Surrogate-model predictions

{"formula": "SiC", "sg": "F-43m", "case": "O_C + V_C complex in charge state -2, 3C", "xc": "ML-r2SCAN", "energy barrier for diffusion (excluding formation) [eV]": 3.84}
{"formula": "ZnO", "sg": "P63mc", "case": "Zn-site Ge with an adjacent Zn vacancy, q = 0, wurtzite", "xc": "ML-predicted r2SCAN", "migration enthalpy [eV]": 1.69}
{"formula": "ZnSe", "sg": "F-43m", "case": "Co interstitial in charge state +1, zinc-blende", "xc": "ML-estimated r2SCAN", "activation energy for migration [eV]": 0.43}
{"formula": "La2O3", "sg": "P-3m1", "case": "migration of interstitial Ag, hexagonal, charge +2", "xc": "ML-estimated r2SCAN", "migration barrier [eV]": 1.05}
{"formula": "LiTaO3", "sg": "R3c", "case": "diffusing Ge interstitials [0], rhombohedral", "xc": "surrogate r2SCAN", "migration energy [eV]": 0.84}
{"formula": "GeO2", "case": "O-site C with an adjacent O vacancy in charge state +2, α-quartz", "xc": "estimated HSE06", "diffusion barrier [eV]": 2.91}
{"formula": "TiO2", "case": "Mo atom at an interstitial site in the +6 charge state, anatase", "xc": "ML-predicted HSE06", "diffusion barrier [eV]": 2.29}
{"formula": "InGaZnO4", "sg": "P2/m", "case": "P on interstitial sites in charge state -1, ordered crystalline", "xc": "surrogate r2SCAN", "rate-limiting migration barrier [eV]": 0.96}
{"formula": "AlAs", "sg": "F-43m", "case": "Sr hopping via vacancies, zinc-blende, on Al's site, paired with a vacancy of Al, charge -4", "xc": "ML-predicted r2SCAN", "rate-limiting migration barrier [eV]": 2.29}
{"formula": "InGaAs2", "sg": "P-4m2", "case": "mobile interstitial Si [0], ordered zinc-blende", "xc": "ML-predicted r2SCAN", "migration enthalpy [eV]": 0.64}
{"formula": "diamond", "case": "interstitial Nb atoms in the +2 charge state", "xc": "ML-r2SCAN", "migration energy [eV]": 2.14}
{"formula": "TiN", "sg": "Fm-3m", "case": "He on interstitial sites, rock-salt", "xc": "ML-predicted r2SCAN", "migration energy [eV]": 0.66}
{"formula": "Si3N4", "sg": "P63/m", "case": "C on N moving with a neighbouring V_N in charge state 0, β-phase", "xc": "ML-predicted HSE06", "migration barrier [eV]": 5.15}
{"formula": "HfO2", "sg": "Pca21", "case": "N migration by the interstitial mechanism, polar orthorhombic, charge +1", "xc": "estimated r2SCAN", "migration energy [eV]": 1.12}
{"formula": "zircon, ZrSiO4", "case": "interstitial Pd atoms [+2]", "xc": "ML-predicted r2SCAN", "migration barrier [eV]": 0.78}
{"formula": "In2O3", "sg": "Ia-3", "case": "substitutional C on the O sublattice diffusing with a O vacancy in the +2 charge state, bixbyite", "xc": "surrogate HSE06", "hopping barrier for long-range diffusion [eV]": 1.82}